Estimates, from a fitted model

Columns: ML-estimated volume per atom V₀ [Å³/atom]; ML-estimated highest phonon frequency [cm^-1]; ML-estimated modulus of rigidity [GPa]; ML-estimated indentation hardness [GPa]
Ba1 La2 Lu2 O7 | 15.68 650 67 7.6
Br2 H4 Hg6 Nd1 O7 (C2/c) | 16.13 1700 15.7 1.54
FeSn3C8S7N5 | 21.5 1900 8.2 1.58
Bi5 K3 O30 P3 Rh9 | 12.70 900 48.2 7.8
F1 I1 O1 Pb2 | 24.0 550 14.5 1.18
Cs2 Na1 Se4 V1 | 35.0 380 6.4 1.09
In3FeSiBO9 | 11.42 1200 57 8.2
NaVH4C2O6 | 10.35 2800 17.4 2.92
Au1 K1 S2 Zn1 | 23.9 360 13.4 1.47
Ba1 Cl1 Cs1 O1 | 28.6 330 14.1 1.42
Ga4 S7 Sr1 | 22.3 420 22.8 4.07
Ce1 Cs1 Se4 Sn1 | 33.8 250 10.9 1.62
Ge3 O9 Tl2 (P2_1/c) | 13.46 880 35.4 5.2
CsLiH2C2O4 | 13.65 2700 10.1 1.89
C4 Er3 Ni1 | 13.24 880 97 11.5
Zr0.4Ta0.6B2 | 9.26 830 227 22.6
Gd3 O7 W1 | 13.43 820 69 8.0
F6 H2 O1 Rb1 V1 | 13.68 2000 8.3 1.35
NaHoZnSe3 | 24.7 230 20.4 1.73
As5 Br5 F5 Ga1 Sr6 (P2_1) | 23.9 400 18.6 2.36
Ag3 Ce2 Rb1 Te5 | 31.5 170 14.5 1.34
C4H3IN2 | 13.61 3300 6.1 1.46
Cd1 Li1 O4 V1 | 12.29 870 35.3 4.49
Ru0.4Fe0.6B2 (Pmmn) | 8.22 830 135 14.7
Cu1 K1 S4 Ti2 | 18.86 390 33.8 3.12
H4C10SCl2O2 | 12.83 3300 6.2 1.83
Sc1 Sn1 | 23.2 220 41.4 2.60
Br6 Cs1 W1 | 33.4 250 5.8 0.94
Li2 O9 Te3 Zn2 (P6_3/m) | 14.34 770 19.2 3.22
Mn2 Na1 O6 Ru1 | 10.53 700 57 8.3
Be4Si | 9.70 710 102 12.2
F4 H2 O2 Se1 Sn10 | 20.2 1100 13.9 2.06